Neural-network predictions for real and hypothetical materials (not first-principles results):

Formula & Symmetry & System & Method & Remark & Result \\
\hline
tetragonal Cs$_{2}$V$_{10}$Cl$_{5}$O$_{3}$F$_{34}$ & I4mm, No. 107 & - & ML-r2SCAN+U & without LO-TO splitting & top optical phonon 1069 cm-1 \\
a-GaSbSe (atomic ratio Ga:Sb:Se = 42:13:45) & - & - & ML-r2SCAN+rVV10 & a learned potential made the glass & density 5.11 g/cm³ \\
rhombohedral intermetallic Ti$_{2}$V$_{3}$Fe & R-3m, No. 166 & Fe–V antisite pair, charge: 0 & ML-r²SCAN & - & energy to exchange two nearby atoms 0.26 eV \\
orthorhombic calcium iridium oxide (Ca$_{2}$IrO$_{3}$) & Immm, No. 71 & (001) surface & ML-RPBE & - & adsorption energy of O by RPBE 2.17 eV \\